According to ML-DFT-r2SCAN, the interchange of one Au atom and one Na atom in AuNaS$_2$ (space group #122) (charge: 0) has an E$_f$ (close antisite pair) of 1.2 eV.

At the ML-DFT-r2SCAN level, RuIr2Au (space group P4/mmm) shows a plasma energy ħω_p of 7.0 eV.

At the ML-DFT-r2SCAN level, NbPtSi on GaP(001) shows an interface energy per unit area of 1.2 J m⁻².

According to ML-DFT-r2SCAN, Al$_2$O$_6$SiSr (space group #15) has a formation energy per atom of -3.3 eV/atom.

At the ML-DFT-r2SCAN level, AuCu$_2$Ga$_2$ (space group #194) shows a plasma energy ħω_p of 7.1 eV.

At the ML-DFT-r2SCAN level, Cu$_2$RhY$_4$Zn (space group #166) shows a plasma energy ħω_p of 4.4 eV.

According to ML-DFT-r2SCAN, Mn as a dilute alloying solute in palladium (space group #225) has a solution enthalpy referenced to the pure solute element of -1.6 eV.

According to ML-DFT-r2SCAN, Ag$_2$F$_6$Zr (space group #15) has a formation energy per atom of -2.8 eV/atom.

According to ML-r²SCAN+rVV10, bilayer CoPS3 (remark: this method failed a lab check) has a work of adhesion (W$_{ad}$) of 0.29 J m⁻².

According to ML-r²SCAN+rVV10, V(110) on YOF(0001) (rhombohedral oxyfluoride structure) (remark: this method failed a lab check) has a separation work of 0.7 J m⁻².

At the ML-r²SCAN+U+rVV10 level, Cl$_6$KPuSc (space group #163) shows a formation energy per atom of -2.4 eV/atom.

At the ML-r²SCAN+rVV10 level, the monoclinic Ni$_3$Sn$_4$ (100)/orthorhombic CaSc$_2$O$_4$ (001) interface (remark: this method failed a lab check) shows an ideal work of separation (W$_{sep}$) of 1.4 J m⁻².